Machine-learning estimates, not calculations

## α-Al2O3 in R-3c, N on O's site next to interstitial vanadium (V, which isn't a vacancy)
ML-HSE06 hybrid DFT results
association energy for (N_O-vanadium_i)^{+3} from N_O^{0} + vanadium_i^{+3} (positive = bound): 0.62 eV

## rutile SnO2 in P42/mnm, interstitial Fe paired with Ga substituting for Sn at nearest-neighbour distance
ML-estimated HSE06 results
reaction energy gain for Ga_Sn(-1) + Fe_i(+2) → Ga_Sn–Fe_i(+1): 1.5 eV